Estimated by a model fitted to DFT

formula; space group; case; functional; remark; result
wurtzite AlN; P63mc; Si_N substitutional defect next to substitutional Ga on the Al site; surrogate HSE06; shallow levels aren't counted; ε(+2/+1) measured down from the conduction band edge 4.37 eV
monoclinic HfO2; -; nearest-neighbor pair of Ti on the Hf site and Ni on the Hf site; ML-HSE06; shallow levels aren't counted; energy of the -3/-4 transition below the conduction band bottom 0.4 eV
ZnTe; F-43m; nearest-neighbor pair of a Cu_i interstitial and substitutional fluorine on the tellurium sublattice; ML-estimated HSE06; shallow levels aren't counted; 0/-2 level below the conduction band minimum 0.09 eV
Hf0.5Zr0.5O2 in hafnia's polar orthorhombic form, with Hf and Zr in alternate (001) planes; -; La on Zr's site next to Lu on Hf's site; ML-HSE06; shallow levels aren't counted; +2/+1 transition level relative to the CBM (downward) 5.12 eV
InGaZnO4; P2/m; Be on In's site next to F on O's site, an ordered alloy; ML-predicted HSE06; shallow levels aren't counted; depth of the +2/+1 level below the CBM 2.91 eV
4H-SiC; -; F substituting for C and the F_C substitutional defect side by side; ML-predicted HSE06; shallow levels aren't counted; ε(+2/0) measured down from the conduction band edge 0.99 eV
HfSiO4; I41/amd; nearest-neighbor pair of Sn at a Hf site and Mo in place of one Si atom; estimated HSE06; shallow levels aren't counted; depth of the +2/+1 level below the CBM 4.27 eV
wurtzite GaN; P63mc; nearest-neighbor pair of interstitial nitrogen and a La_Ga substitution; ML-estimated HSE06; shallow levels aren't counted; charge transition level (0/-1) below the conduction band minimum 0.72 eV
β-Ga2O3; -; Mn occupying one Ga site and the K_i defect side by side; estimated HSE06; shallow levels aren't counted; depth of the +1/0 level below the CBM 1.86 eV
bulk 2H-MoS2; -; Nb at a site normally held by Mo and an interstitial Mn atom on neighbouring sites; ML-HSE06; shallow levels aren't counted; +1/0 transition level relative to the CBM (downward) 0.19 eV